* ordered Cd0.5Zn0.5S [Pmc2_1], zinc vacancy defect (Vac(Zn)), at the allowed chemical potentials that minimize its formation energy: ML-r²SCAN with HSE06 band edges (remark: further charges may be stable) defect formation enthalpy with the Fermi energy at midgap 1.72 eV
* YAl3N4 [Cm], Mg on Al's site: an ML model of the study of a defect (r²SCAN, against HSE06's band edges) (remark: further charges may be stable) E_f(defect) at EF = (EV + EC)/2 for the most favorable chemical potentials -0.05 eV
* GdSiS3 [P21/c], Ca on Gd's site, in the growth that favours it most: ML-r²SCAN+rVV10 with HSE06 band edges (remark: further charges may be stable) defect formation enthalpy with the Fermi energy at midgap -0.04 eV
* GaIn2P3 [Cc], indium vacancy defect (Vac(In)), at the allowed chemical potentials that minimize its formation energy: ML-r²SCAN with HSE06 band edges (remark: further charges may be stable) defect formation enthalpy with the Fermi energy at midgap 2.81 eV
* ordered Sr2.25Ca0.75BSbO3 [P312], antisite antimony on the strontium sublattice (Sb(Sr)), at the allowed chemical potentials that minimize its formation energy: ML-r²SCAN with HSE06 band edges (remark: further charges may be stable) defect formation enthalpy with the Fermi energy at midgap 2.23 eV
* Na2SnS3 [Cmc21], S vacancy, in the growth that favours it most: ML-r²SCAN with HSE06 band edges (remark: further charges may be stable) defect formation enthalpy with the Fermi energy at midgap 0.82 eV
* ZnY2S4 [Fd-3m], yttrium self-interstitial (Y(i)), at the allowed chemical potentials that minimize its formation energy: ML-r²SCAN with HSE06 band edges (remark: further charges may be stable) defect formation enthalpy with the Fermi energy at midgap -1.09 eV
* cadmium tetraphosphide (CdP4) [P2_1/c], bismuth-for-phosphorus substitution (Bi(P)), at the allowed chemical potentials that minimize its formation energy: ML-r²SCAN with HSE06 band edges (remark: further charges may be stable) defect formation enthalpy with the Fermi energy at midgap 0.76 eV